{"compound": "tetragonal BePb2Si2O7", "space_group": "No. 113", "method": "ML-DFT-r2SCAN", "εs": 18.0}
{"compound": "rhombohedral ZnMgPuBa3O8", "space_group": "No. 148", "method": "ML-r²SCAN+U and PBEsol+U", "εs": 19.6}
{"compound": "Gd3AuO6", "space_group": "P-1", "method": "ML-r²SCAN and HSE06", "εs": 15.8}
{"compound": "monoclinic AuCs2PO4", "space_group": "No. 12", "method": "ML-DFT-r2SCAN", "εs": 6.35}